Approximate values from a learned model for known or invented materials (not simulated directly)

At the ML-r²SCAN level, CdSc2SiP4 (#121) shows an estimated energy gap of 1.05 eV.
According to ML-r2SCAN+rVV10, C10H12Cl2FeN4O2 (P-1) has a hole effective mass of 21.3 m_e.